Machine-learning estimates, not calculations

The interstitial Al atom in the +1 charge state in ZnO in P63mc (wurtzite) was studied in ML-r2SCAN, where its long-range migration barrier equals 1.14 eV.

Within surrogate HSE06, Fe migration by the interstitial mechanism in SiC in F-43m (3C, charge +1) is found to have a migration energy of 2.47 eV.

Rhenium migration by the interstitial mechanism in Si in Fd-3m (diamond-cubic, charge +1) was studied in ML-r2SCAN, where its energy barrier for diffusion (excluding formation) equals 1.71 eV.

Ru migration by the interstitial mechanism in ZnTe in F-43m (zinc-blende, charge +1) was studied in estimated HSE06, where its migration energy equals 0.81 eV.

C(O) diffusing via V(O), q = 0 in Sc2O3 (bixbyite) was studied in ML-predicted r2SCAN, where its hopping barrier for long-range diffusion equals 2.05 eV.

Within ML-predicted r2SCAN, N-site Si with an adjacent N vacancy in TaN (WC-type) is found to have a migration barrier of 5.3 eV.

Within ML-r2SCAN, interstitial bromine diffusion in LiTaO3 in R3c (rhombohedral, charge +1) is found to have a migration energy of 1.15 eV.

Within ML-predicted r2SCAN, interstitial sulfur diffusion in WSe2 in P63/mmc (bulk 2H, charge -2) is found to have a diffusion barrier of 1.39 eV.

Au_int^+2 in Al2O3 in R-3c (corundum) was studied in ML-estimated r2SCAN, where its long-range migration barrier equals 1.75 eV.

Within estimated r2SCAN, O on interstitial sites with charge -2 in GaAs (zinc-blende) is found to have a migration enthalpy of 1.8 eV.

Within estimated r2SCAN, W migration by the interstitial mechanism in GeO2 in P3121 (α-quartz, charge +1) is found to have an energy barrier for diffusion (excluding formation) of 1.06 eV.

Interstitial Ru diffusion in BN in F-43m (zinc-blende, charge +2) was studied in ML-HSE06, where its migration barrier equals 3.19 eV.

Interstitial W atoms with charge 0 in HfO2 (polar orthorhombic) was studied in ML-r2SCAN, where its migration barrier equals 2.18 eV.

Within ML-r2SCAN, Re migration by the vacancy mechanism in ZrO2 in P21/c (monoclinic, on Zr's site, paired with a vacancy of Zr, charge -1) is found to have an activation energy for migration of 3.34 eV.

Within ML-estimated r2SCAN, the -1 state of Br(i) in ZnS (zinc-blende) is found to have a migration enthalpy of 0.73 eV.

Within ML-r2SCAN, Mn interstitial, q = +2 in C in Fd-3m (diamond-cubic) is found to have a migration barrier of 1.98 eV.